ML estimates for real and hypothetical materials (not first-principles results):

## Al$_{0.875}$In$_{0.125}$As/In$_{0.25}$Al$_{0.75}$As heterojunction on AlP(001)
ML-HSE06+SOC results
remark: this method failed a lab check
valence band step from Al$_{0.75}$In$_{0.25}$As to In$_{0.125}$Al$_{0.875}$As: -0.12 eV

## In0.75Al0.25As/Si0.15625Ge0.84375 on ZnSe0.9375Te0.0625(110)
ML-HSE06+SOC results
remark: this method failed a lab check
valence band step from Si$_{0.15625}$Ge$_{0.84375}$ to In$_{0.75}$Al$_{0.25}$As: -0.36 eV

## In0.125Al0.875As0.5625P0.4375/In0.5Al0.125Ga0.375As on InP(001)
ML-HSE06+SOC results
remark: this method failed a lab check
valence band step from In$_{0.5}$Al$_{0.125}$Ga$_{0.375}$As to In$_{0.125}$Al$_{0.875}$As$_{0.5625}$P$_{0.4375}$: -0.37 eV

## In0.75Al0.25P/MgS0.25Se0.75 on InP(001)
ML-HSE06+SOC results
remark: this method failed a lab check
valence band step from MgS$_{0.25}$Se$_{0.75}$ to In$_{0.75}$Al$_{0.25}$P: 1.38 eV